Machine-learning estimates (not calculations).

Within ML-r2SCAN+rVV10, a Mo (110) coating on monazite-structured LaPO<sub>4</sub> (001) (remark: this method failed a lab check) is found to have a W<sub>sep</sub> of 1.1 J/m².
Ba<sub>3</sub>Cu<sub>2</sub> (space group R3c) was studied in ML-DFT (r2SCAN), where its Drude plasma energy ħΩ_p equals 1.6 eV.
a Pt<sub>3</sub>Sc gate electrode on a-Al<sub>2</sub>O<sub>3</sub> was studied in ML-DFT (r2SCAN) (remark: a learned potential made the glass; this method failed a lab check), where its effective work function equals 4.7 eV.
LaMg (100) [Pm-3m] on Ca<sub>2</sub>Ge (001) [Pnma], fit 2 was studied in ML-r2SCAN+rVV10 (remark: this method failed a lab check), where its W<sub>sep</sub> equals 1.2 J/m².